formula & symmetry & case & method & remark & result \\
\hline
CsCu3Ge4Pd3S12 & P-43n & - & ML-r2SCAN & - & electronic dielectric permittivity ε$_{el}$ (r2SCAN meta-GGA) 9.0 \\
Na3InF6 & P21/c & F vacancy & ML-DD-RSH-CAM & further charges may be stable & donor level (+/0) above E$_v$ 8.91 eV \\
monolayer antimonene on Co(0001) & - & - & ML-r²SCAN+rVV10 & - & ideal work of separation (unrelaxed) 1.45 J/m² \\
Ce$_2$GeTe$_4$ & R$\bar{3}$m, rhombohedral & neutral Ce vacancy, Ce-rich & ML-r²SCAN+rVV10 & - & ΔE$_f$ 5.27 eV \\
non-crystalline Ta$_{21}$Sb$_6$Te$_5$S$_{68}$ & - & - & an ML model of a learned potential & - & mass density 4.28 g/cc \\
KYS2 & R-3m & (10-14) surface & ML-r2SCAN & - & ionization potential (IP) 5.02 eV \\
MoPtBa$_3$O$_8$ & R3m, rhombohedral & - & ML-r2SCAN & - & m$_h$ 6.3 m0 \\
PtCdF$_6$ & P$\bar{1}$, triclinic & paired Cd-on-Pt and Pt-on-Cd antisites, charge: 0 & ML-r2SCAN & - & swap energy ΔE$_{swap}$ for two nearby atoms 2.57 eV \\
monolayer MoSe2 on CuZn(110) & - & - & ML-r²SCAN+rVV10 & - & ideal work of separation (unrelaxed) 0.67 J/m² \\
Cmc21 Bi2GeO5(100) on P4/nmm SrTiN2(001) & - & - & ML-r²SCAN+rVV10 with HSE06 band edges & - & E$_v$(film) - E$_v$(substrate) -1.89 eV \\
non-crystalline Al$_{0.58}$Mg$_{0.42}$O$_{0.728}$N$_{0.375}$ & - & - & ML-r²SCAN with HSE06's shift & a learned potential made the glass; this method failed a lab check & predicted Tauc optical gap 3.83 eV \\
NiGe on InAlAs2(110) & - & - & ML-r2SCAN & - & interfacial energy 1.04 J/m² \\
RhSc$_3$B$_2$ & Pbcm, orthorhombic & - & ML-r2SCAN & - & ω$_p$ 2.13 eV \\
InP–Al$_{0.75}$Ga$_{0.25}$As heterointerface (substrate: In$_{0.375}$Al$_{0.625}$As(001)) & - & - & ML-HSE06 with spin–orbit coupling & this method failed a lab check & E$_c$(second layer) - E$_c$(first layer) 0.41 eV \\
amorphous C85N11As4 at 2.672 g/cm³ & - & - & ML-r²SCAN+rVV10 & a learned potential made the glass & E$_{form}$ 0.45 eV per atom \\
SrZr0.5Hf0.5O3/LaScO3 on LaAl0.5Y0.5O3(001) & - & - & an ML model of a dielectric-dependent hybrid with spin–orbit coupling & this method failed a lab check & E$_v$(first layer) - E$_v$(second layer) -0.51 eV \\